a-HfO$_{2}$-ZrO$_{2}$-TiO$_{2}$-GeO$_{2}$ (molar ratio 46:20:19:15) | ML-r2SCAN with HSE06's shift (remark: a learned potential made the glass; this method failed a lab check) | predicted Tauc gap: 4.43 eV
CoNi$_{6}$Sb (P4/mmm), (115) surface plane | ML-DFT-r2SCAN | work function φ: 4.79 eV
P-3m1 ZrTe2(0001) on Pbam PbZrO3(001) | ML-r2SCAN+rVV10 with HSE06 band edges (remark: this method failed a lab check) | φ$_{Bn}$: 2.78 eV
CuPdTe3 (C2/m) | ML-r2SCAN+rVV10 | compression modulus: 56 GPa
Rb2AsCl5 (I4mm), (100) surface | ML-r2SCAN+rVV10 | E$_{surf}$: 0.20 J/m²
Ba3Al2Zn4Ag4Ir2 (Pm) | ML-DFT-r2SCAN | ħω_p: 3.31 eV
NiAl(110)/WSSe monolayer (S side down) junction | ML-r2SCAN+rVV10 with HSE06 band edges (remark: this method failed a lab check) | φ$_{Bn}$: 0.56 eV
VGaGe (Fdd2), (010) surface plane | ML-RPBE | RPBE-calculated nitrogen adsorption energy ΔE_N*: -0.71 eV